# Machine-learning estimates for real and hypothetical materials (not simulated directly)

crystal & symmetry & method & result \\
\hline
Pd2 Re1 Zr2 & I4/mmm, tetragonal & ML-r²SCAN & ρ$_{calc}$ 11 g/cm^3 \\
Ta6AuZn5 & Cmmm & ML-r²SCAN & lowest volume plasmon energy E$_{p}$ 17 eV \\